Surrogate-model predictions

Crystal  Functional  Remark  Result
hexagonal manganese telluride (10-12) covered by hexagonal close-packed osmium(10-10)  surrogate r2SCAN+rVV10  this method failed a lab check: work of separation  interface separation energy 2.37 J m-2
P-6m2 WC(10-10) on P63/mmc Mg(0001)  surrogate r2SCAN+rVV10  -  interface separation energy 2.75 J m-2
orthorhombic nickel germanide (101) covered by tetragonal molybdenum dioxide (100)  surrogate r2SCAN+rVV10  -  interface separation energy 1.09 J m-2
ζ-Fe2N-type divanadium carbide (010) covered by body-centered cubic tungsten(110)  surrogate r2SCAN+rVV10  -  interface separation energy 5.23 J m-2
tetragonal dysprosium oxytelluride (101) covered by orthorhombic YCuS2(001)  surrogate r2SCAN+rVV10  -  interface separation energy 0.82 J m-2
B2 thallium chloride (100) covered by cubic SrHg(110)  surrogate r2SCAN+rVV10  this method failed a lab check: work of separation  interface separation energy 0.89 J m-2
Pnma CoB(210) on P4/nmm Bi2OS2(001)  surrogate r2SCAN+rVV10  this method failed a lab check: work of separation  interface separation energy 1.21 J m-2
tetragonal pentaniobium trisilicide (101) covered by hexagonal titanium(0001)  surrogate r2SCAN+rVV10  -  interface separation energy 4.52 J m-2
matlockite-type calcium hydride bromide (001) covered by tetragonal barium tungstate (001)  surrogate r2SCAN+rVV10  -  interface separation energy 0.42 J m-2
P63/mmc TiSe(10-10) on P42/mmc PtS(001)  surrogate r2SCAN+rVV10  this method failed a lab check: work of separation  interface separation energy 1.87 J m-2
monoclinic zinc metasilicate (110) covered by monoclinic molybdenum ditelluride (001)  surrogate r2SCAN+rVV10  this method failed a lab check: work of separation  interface separation energy 0.35 J m-2
face-centered cubic actinium(110) covered by tetragonal CuAu(110)  surrogate r2SCAN+rVV10  -  interface separation energy 2.62 J m-2
tetragonal niobium arsenide (001) covered by FeB-type titanium monoboride (001)  surrogate r2SCAN+rVV10  -  interface separation energy 4.17 J m-2
hexagonal niobium nitride (10-11) covered by orthorhombic LaRh(001)  surrogate r2SCAN+rVV10  -  interface separation energy 2.94 J m-2
orthorhombic molybdenum diphosphide (010) covered by hexagonal yttrium disilicide (11-20)  surrogate r2SCAN+rVV10  -  interface separation energy 1.13 J m-2
cubic potassium chloride (110) covered by tetragonal copper aluminum disulfide (110)  surrogate r2SCAN+rVV10  -  interface separation energy 0.46 J m-2
Pnma ThS2(001) on Cmc21 K2Se3(110)  surrogate r2SCAN+rVV10  -  interface separation energy 0.83 J m-2
cubic scandium arsenide (100) covered by tetragonal copper dialuminide (101)  surrogate r2SCAN+rVV10  -  interface separation energy 1.28 J m-2
cubic rubidium chloride (100) covered by tetragonal niobium arsenide (101)  surrogate r2SCAN+rVV10  this method failed a lab check: work of separation  interface separation energy 0.37 J m-2
cubic niobium-tin(100) covered by FeB-type titanium monoboride (001)  surrogate r2SCAN+rVV10  -  interface separation energy 4.14 J m-2
cubic titanium nitride (100) covered by tetragonal dihafnium silicide (101)  surrogate r2SCAN+rVV10  -  interface separation energy 2.02 J m-2
cubic boron arsenide (110) covered by full-Heusler Co2MnGe(110)  surrogate r2SCAN+rVV10  this method failed a lab check: work of separation  interface separation energy 2.49 J m-2
bcc cesium(111) covered by tetragonal CuAu(001)  surrogate r2SCAN+rVV10  -  interface separation energy 1.01 J m-2
scandium(0001)/Hf-terminated aluminium diboride-type hafnium diboride (0001) interface  surrogate r2SCAN+rVV10  this method has passed no lab check, and failed one on pairs that react  work of interfacial separation per unit area 3.71 J m-2
Fm-3m ErSb(100) on Fm-3m NaF(100)  surrogate r2SCAN+rVV10  this method failed a lab check: work of separation  interface separation energy 0.38 J m-2
cubic potassium oxide (111) covered by hexagonal vanadium diboride (10-11)  surrogate r2SCAN+rVV10  this method failed a lab check: work of separation  interface separation energy 0.68 J m-2
strontium(001)/C-terminated tungsten carbide-type tungsten carbide (0001) interface  surrogate r2SCAN+rVV10  this method has passed no lab check, and failed one on pairs that react  work of interfacial separation per unit area 3.06 J m-2
P4/nmm TaMoN(001) on Pmc21 AlGaN2(110) [wurtzite (10-10)]  surrogate r2SCAN+rVV10  this method failed a lab check: work of separation  interface separation energy 1.9 J m-2
P63/mmc V2AlC(0001) on Pca21 ZrO2(100)  surrogate r2SCAN+rVV10  this method failed a lab check: work of separation  interface separation energy 2.77 J m-2
I4/mcm Cr5B3(101) on P42/n Zr3Ge(100)  surrogate r2SCAN+rVV10  -  interface separation energy 5.08 J m-2
barium(110)/B-type pentoxide-type niobium pentoxide (100) interface  surrogate r2SCAN+rVV10  this method failed a lab check: a work of adhesion's change between two substrates  work of interfacial separation per unit area 1.7 J m-2
Cmcm MgTi2O5(001) on Pnma Ca2Sn(100)  surrogate r2SCAN+rVV10  -  interface separation energy 1.3 J m-2